Estimated by a model fitted to DFT

ML-estimated r²SCAN+rVV10 run on R-3 CrI3(0001) on Fd-3m C(111) finished: work of separation per unit area = 0.81 J m⁻²
ML-estimated r²SCAN+rVV10 run on cubic ZrRh3(110)/cubic BaNbO3(110) stack finished: work of separation per unit area = 2.66 J m⁻²
ML-estimated r²SCAN+rVV10 run on P21/m PbTi3O7(100) on Pm-3m BaZrO3(110) finished: work of separation per unit area = 0.71 J m⁻²
ML-estimated r²SCAN+rVV10 run on CuAu-type NbIr(110)/cubic Nb3Ge(110) stack finished: work of separation per unit area = 5.05 J m⁻²